Estimated by a model fitted to DFT

Formula & System & Method & Remark & Transition level for +5/+4 relative to the VBM [eV] \\
\hline
monoclinic HfO2 & molybdenum substituting for hafnium next to interstitial carbon & ML-HSE06 & shallow levels aren't counted & 2.15 \\